Machine-learning estimates, not calculations

compound	method	remark	work of separation [J/m²]
ScAs (100) [Fm3̄m]/PbS (100) [Fm3̄m] interface	estimated r2SCAN+rVV10	this method failed a lab check: work of separation	0.53
CdUO₄ (010) [Cmmm]/AlF₃ (011̄2) [R3̄c] interface	estimated r2SCAN+rVV10	-	0.66
Mo (111) [Im3̄m]/Ni₂Ge (101) [Pnma] interface	estimated r2SCAN+rVV10	-	4.31
ZrO₂ (111) [Fm3̄m]/RbDyO₂ (0001) [R3̄m] interface	estimated r2SCAN+rVV10	-	0.29
ZnIn₂Te₄ (001) [I4̄]/CdS (100) [F4̄3m] interface	estimated r2SCAN+rVV10	-	0.79
Ag₂BaGeS₄ (100) [I4̄2m]/SrIn₂P₂ (0001) [P6₃/mmc] interface	estimated r2SCAN+rVV10	-	1.25
NbC (100) [Fm3̄m]/VP (101̄0) [P6₃/mmc] interface	estimated r2SCAN+rVV10	-	1.26
Ru₅Si₃ (010) [Pbam]/Ni₃Sn₄ (100) [C2/m] interface	estimated r2SCAN+rVV10	-	3.66